1. LuAsO<sub>4</sub> [I4<sub>1</sub>/amd], calculated at 300 K: ML-DFT-r2SCAN isotopically pure lattice thermal conductivity 11 W/m·K
2. amorphous Ge<sub>0.26</sub>Sb<sub>0.13</sub>Se<sub>0.49</sub>S<sub>0.12</sub>: ML-DFT-HSE06 (remark: a learned potential made the glass) predicted band gap (tail states excluded) 2.2 eV
3. amorphous SiO<sub>2</sub>/HfO<sub>2</sub> gate stack with 3.6×10¹⁴ cations/cm² in its ThO_x dipole layer: ML-DFT-r2SCAN (remark: a learned potential made the glass; this method failed a lab check; the HfO2 is largely crystalline) V<sub>t</sub> shift -0.41 V
4. Tl<sub>2</sub>Al<sub>2</sub>Sb<sub>2</sub>O<sub>7</sub> [P-3m1]: ML-DFT-r2SCAN shear elastic modulus 19 GPa
5. Cu<sub>4</sub>SiP<sub>8</sub> [I4<sub>1</sub>/a], B<sub>P</sub> defect: ML-DFT-HSE06 (remark: further charges may be stable) acceptor level (0/−1) above E<sub>v</sub> 0.4 eV
6. LiTaO<sub>3</sub>(10−10) (lithium niobate structure) with a Hf(0001) overlayer: ML-r2SCAN+rVV10 with HSE06 band edges n-type Schottky barrier height 0.7 eV
7. amorphous SiO<sub>2</sub>/HfO<sub>2</sub> interface modified by a layer of strontium oxide: ML-DFT-r2SCAN (remark: a learned potential made the glass; this method failed a lab check; the HfO2 is largely crystalline) V<sub>t</sub> shift -1.15 V
8. HfOs on GaN(000-1): ML-DFT-r2SCAN γ<sub>int</sub> 1.8 J m⁻²
9. Be3Mg on amorphous ZrO2: ML-DFT-r2SCAN (remark: a learned potential made the glass; this method failed a lab check) effective metal work function 3.6 eV
10. Zn<sub>3</sub>Mn<sub>3</sub>(AsO<sub>4</sub>)<sub>4</sub> [P2<sub>1</sub>/c]: ML-r2SCAN+U K<sub>0</sub> 85 GPa
11. TbNbGa<sub>3</sub> [Pnma], (101) surface: an ML model of the study of adsorption in HSE06+D4 (starting from r2SCAN's structures) E<sub>ads</sub> of CO (HSE06+D4) -2.4 eV
12. MgZnAl [Imma]: ML-DFT-r2SCAN E<sub>form</sub> -0.1 eV atom⁻¹